Rough figures, taken from calculations and perturbed at random

[approximate HSE06] monoclinic HfO2, one H atom in an interstitial position and a single W atom replacing Hf on neighbouring sites (remark: some electrons of W_Hf–H_i(-3) may be the host's own): complex binding energy for total charge -3 = 0.52 eV